Properties predicted by machine learning for possibly hypothetical materials.

With ML-r2SCAN+rVV10 with HSE06 band edges, we obtain for monolayer BiOBr on Ti2CCl2 (remark: this method failed a lab check) a Schottky barrier Φ_n of -0.09 eV.

With ML-r2SCAN+rVV10 with HSE06 band edges, we obtain for Bi₂Se₃ monolayer contacted by Pb(110) (remark: this method failed a lab check) a Schottky barrier Φ_n of -0.84 eV.

Calculations on MoS₂ monolayer contacted by IrTe₂ with ML-r2SCAN+rVV10 with HSE06 band edges (remark: this method failed a lab check) yield a Schottky barrier Φ_n of 0.79 eV.

With ML-r2SCAN+rVV10 with HSE06 band edges, we obtain for WSi₂N₄ monolayer contacted by Ru(101̄0) (remark: this method failed a lab check) a Schottky barrier Φ_n of 0.64 eV.

Calculations on monolayer WSSe (Se side down) on Td-WTe2 with ML-r2SCAN+rVV10 with HSE06 band edges (remark: this method failed a lab check) yield a Schottky barrier Φ_n of 1.26 eV.

Calculations on monolayer SnSe2 on Mg(0001) with ML-r2SCAN+rVV10 with HSE06 band edges (remark: this method failed a lab check) yield a Schottky barrier Φ_n of 0.09 eV.

With ML-r2SCAN+rVV10 with HSE06 band edges, we obtain for WSSe monolayer (S side down) contacted by In(101) (remark: this method failed a lab check) a Schottky barrier Φ_n of 0.25 eV.

Calculations on monolayer BiOI on As(0001) with ML-r2SCAN+rVV10 with HSE06 band edges (remark: this method failed a lab check) yield a Schottky barrier Φ_n of -0.18 eV.

With ML-r2SCAN+rVV10 with HSE06 band edges, we obtain for monolayer GaTe on VN(100) (remark: this method failed a lab check) a Schottky barrier Φ_n of 0.41 eV.

With ML-r2SCAN+rVV10 with HSE06 band edges, we obtain for SnO monolayer contacted by ZrTe₂ (remark: this method failed a lab check) a Schottky barrier Φ_n of 2.71 eV.

Calculations on MoTe₂ monolayer contacted by Cu₃Au(111) with ML-r2SCAN+rVV10 with HSE06 band edges (remark: this method failed a lab check) yield a Schottky barrier Φ_n of 0.54 eV.

With ML-r2SCAN+rVV10 with HSE06 band edges, we obtain for monolayer GaTe on CoSi2(111) (remark: this method failed a lab check) a Schottky barrier Φ_n of 1.27 eV.